Neural-network predictions for possibly hypothetical materials (not first-principles results).

Formula & Functional & Remark & Result \\
\hline
AgSbO₃/SrSn₀.₅Ti₀.₅O₃ grown on SrTiO₃(001) & an ML model of a dielectric-dependent hybrid + spin-orbit coupling & this method failed a lab check & E_c(SrSn₀.₅Ti₀.₅O₃) - E_c(AgSbO₃) 3.37 eV \\
β-(Al₀.₃₇₅Ga₀.₆₂₅)₂O₃/β-(Al₀.₇₅Ga₀.₂₅)₂O₃ grown on β-Ga₂O₃(010) & an ML model of a dielectric-dependent hybrid + spin-orbit coupling & this method failed a lab check & E_c(β-Al₁.₅Ga₀.₅O₃) - E_c(β-Al₀.₇₅Ga₁.₂₅O₃) 0.69 eV \\
β-(Al₀.₆₂₅Ga₀.₃₇₅)₂O₃/β-Al₁.₅In₀.₂₅Ga₀.₂₅O₃ grown on β-Al₀.₇₅In₀.₂₅GaO₃(001) & an ML model of a dielectric-dependent hybrid + spin-orbit coupling & this method failed a lab check & E_c(β-Al₁.₅In₀.₂₅Ga₀.₂₅O₃) - E_c(β-Al₁.₂₅Ga₀.₇₅O₃) -0.22 eV \\
KTaO₃/Sr₀.₅Pb₀.₅HfO₃ grown on CaSnO₃(001) & an ML model of a dielectric-dependent hybrid + spin-orbit coupling & this method failed a lab check & E_c(Sr₀.₅Pb₀.₅HfO₃) - E_c(KTaO₃) 1.16 eV \\
AgNbO₃/Ba₀.₅Ca₀.₅TiO₃ grown on Sr₀.₅Pb₀.₅Ti₀.₇₅Ge₀.₂₅O₃(001) & an ML model of a dielectric-dependent hybrid + spin-orbit coupling & this method failed a lab check & E_c(Ba₀.₅Ca₀.₅TiO₃) - E_c(AgNbO₃) 0.57 eV \\
CaZr₀.₅Hf₀.₅O₃/LaInO₃ grown on LaScO₃(001) & an ML model of a dielectric-dependent hybrid + spin-orbit coupling & this method failed a lab check & E_c(LaInO₃) - E_c(CaZr₀.₅Hf₀.₅O₃) -0.78 eV \\
β-(In₀.₂₅Ga₀.₇₅)₂O₃/β-Al₁.₂₅In₀.₂₅Ga₀.₅O₃ grown on β-AlGaO₃(010) & an ML model of a dielectric-dependent hybrid + spin-orbit coupling & this method failed a lab check & E_c(β-Al₁.₂₅In₀.₂₅Ga₀.₅O₃) - E_c(β-In₀.₅Ga₁.₅O₃) 1.34 eV \\
β-In₂O₃/β-(In₀.₁₂₅Ga₀.₈₇₅)₂O₃ grown on β-Al₁.₂₅In₀.₂₅Ga₀.₅O₃(001) & an ML model of a dielectric-dependent hybrid + spin-orbit coupling & this method failed a lab check & E_c(β-In₀.₂₅Ga₁.₇₅O₃) - E_c(β-In₂O₃) 0.99 eV \\
β-Al₁.₅In₀.₂₅Ga₀.₂₅O₃/β-Al₀.₅In₀.₂₅Ga₁.₂₅O₃ grown on β-Al₀.₅Ga₁.₅O₃(001) & an ML model of a dielectric-dependent hybrid + spin-orbit coupling & this method failed a lab check & E_c(β-Al₀.₅In₀.₂₅Ga₁.₂₅O₃) - E_c(β-Al₁.₅In₀.₂₅Ga₀.₂₅O₃) -0.69 eV \\
β-AlIn₀.₅Ga₀.₅O₃/β-Al₁.₂₅In₀.₂₅Ga₀.₅O₃ grown on β-Al₀.₇₅Ga₁.₂₅O₃(010) & an ML model of a dielectric-dependent hybrid + spin-orbit coupling & this method failed a lab check & E_c(β-Al₁.₂₅In₀.₂₅Ga₀.₅O₃) - E_c(β-AlIn₀.₅Ga₀.₅O₃) 0.81 eV \\
BaTi₀.₇₅Ge₀.₂₅O₃/BiAlO₃ grown on CaTiO₃(001) & an ML model of a dielectric-dependent hybrid + spin-orbit coupling & this method failed a lab check & E_c(BiAlO₃) - E_c(BaTi₀.₇₅Ge₀.₂₅O₃) 0.11 eV \\
β-Al₁.₅In₀.₂₅Ga₀.₂₅O₃/β-Al₀.₂₅In₀.₂₅Ga₁.₅O₃ grown on β-Ga₂O₃(010) & an ML model of a dielectric-dependent hybrid + spin-orbit coupling & this method failed a lab check & E_c(β-Al₀.₂₅In₀.₂₅Ga₁.₅O₃) - E_c(β-Al₁.₅In₀.₂₅Ga₀.₂₅O₃) -0.97 eV \\
Ba₀.₅Sr₀.₅Hf₀.₅Sn₀.₅O₃/LaScO₃ grown on Ba₀.₅Pb₀.₅SnO₃(001) & an ML model of a dielectric-dependent hybrid + spin-orbit coupling & this method failed a lab check & E_c(LaScO₃) - E_c(Ba₀.₅Sr₀.₅Hf₀.₅Sn₀.₅O₃) -0.03 eV \\
K0.5Na0.5Ta0.5Sb0.5O3/CaSnO3 on K0.5Ag0.5NbO3(001) & an ML model of a dielectric-dependent hybrid + spin-orbit coupling & this method failed a lab check & E_c(CaSnO₃) - E_c(K₀.₅Na₀.₅Ta₀.₅Sb₀.₅O₃) -0.50 eV \\
KNbO3/BiAl0.5Lu0.5O3 on Ba0.5Pb0.5Zr0.5Ti0.5O3(001) & an ML model of a dielectric-dependent hybrid + spin-orbit coupling & this method failed a lab check & E_c(BiAl₀.₅Lu₀.₅O₃) - E_c(KNbO₃) 0.91 eV \\
Ca0.5Pb0.5ZrO3/PbZr0.25Ti0.75O3 on Sr0.5Ca0.5Zr0.75Ti0.25O3(001) & an ML model of a dielectric-dependent hybrid + spin-orbit coupling & this method failed a lab check & E_c(PbZr₀.₂₅Ti₀.₇₅O₃) - E_c(Ca₀.₅Pb₀.₅ZrO₃) -1.95 eV \\
Na0.5Ag0.5NbO3/KNbO3 on PbHfO3(001) & an ML model of a dielectric-dependent hybrid + spin-orbit coupling & this method failed a lab check & E_c(KNbO₃) - E_c(Na₀.₅Ag₀.₅NbO₃) -0.17 eV \\
β-AlGaO₃/β-Al₀.₇₅In₀.₂₅GaO₃ grown on β-Al₀.₇₅Ga₁.₂₅O₃(001) & an ML model of a dielectric-dependent hybrid + spin-orbit coupling & this method failed a lab check & E_c(β-Al₀.₇₅In₀.₂₅GaO₃) - E_c(β-AlGaO₃) -0.55 eV \\
PbZr₀.₅Hf₀.₅O₃/Sr₀.₅Pb₀.₅SnO₃ grown on Sr₀.₅Pb₀.₅SnO₃(001) & an ML model of a dielectric-dependent hybrid + spin-orbit coupling & this method failed a lab check & E_c(Sr₀.₅Pb₀.₅SnO₃) - E_c(PbZr₀.₅Hf₀.₅O₃) -0.52 eV \\
PbTiO3/AgSbS3 on LaInO3(001) & an ML model of a dielectric-dependent hybrid + spin-orbit coupling & this method failed a lab check & E_c(AgSbS₃) - E_c(PbTiO₃) -0.67 eV \\
KNbO₃/Sr₀.₅Ca₀.₅SnO₃ grown on GdScO₃(001) & an ML model of a dielectric-dependent hybrid + spin-orbit coupling & this method failed a lab check & E_c(Sr₀.₅Ca₀.₅SnO₃) - E_c(KNbO₃) 1.13 eV \\
KTaO3/Y0.5Bi0.5GaO3 on KTaO3(001) & an ML model of a dielectric-dependent hybrid + spin-orbit coupling & this method failed a lab check & E_c(Y₀.₅Bi₀.₅GaO₃) - E_c(KTaO₃) 1.31 eV \\
PbTiO₃/La₀.₅Y₀.₅Al₀.₇₅Sc₀.₂₅O₃ grown on SrTiO₃(001) & an ML model of a dielectric-dependent hybrid + spin-orbit coupling & this method failed a lab check & E_c(La₀.₅Y₀.₅Al₀.₇₅Sc₀.₂₅O₃) - E_c(PbTiO₃) 3.18 eV \\
La₀.₅Bi₀.₅InO₃/KNbO₃ grown on La₀.₅Bi₀.₅ScO₃(001) & an ML model of a dielectric-dependent hybrid + spin-orbit coupling & this method failed a lab check & E_c(KNbO₃) - E_c(La₀.₅Bi₀.₅InO₃) -1.73 eV \\